Approximate values from a learned model for real and hypothetical materials (not simulated directly).

With ML-r²SCAN+rVV10 with HSE06 band edges, we obtain for a film of MgTi₂O₅ (110) (Cmcm) on PdSe (001) (P4₂/mbc) a conduction band discontinuity ΔEc (positive if higher in MgTi₂O₅) of 1.06 eV. Calculations on MnSeO4 [Cmcm] with ML-r²SCAN yield a maximum local magnetic moment of 4.2 μB. Calculations on an interstitial H atom (Hᵢ) in Be₂GeSiAs₄ [I4̄] with ML-r²SCAN+rVV10, against HSE06's band edges yield an ionisation energy of the defect's deepest level with respect to the closer band edge of 0.464 eV. With ML-r²SCAN+rVV10, we obtain for amorphous Ga₀.₃₁Sb₀.₃₉Te₀.₃ (remark: a learned potential made the glass) a mean coordination number ⟨r⟩ of 3.4.